- orthorhombic InGa2P3(110) (space group Cmc21): ML-r²SCAN ionization potential 5.6 eV
- Rb2KZn2F7 (space group I4/mmm), (001) surface: ML-r²SCAN ionization potential 5.4 eV
- orthorhombic silicon ditelluride(010) (space group Pna21): ML-r²SCAN ionization potential 5.3 eV
- monoclinic Tl3Np2PuSe6(31-1) (space group C2/m): ML-r2SCAN+rVV10 ionization potential 4.3 eV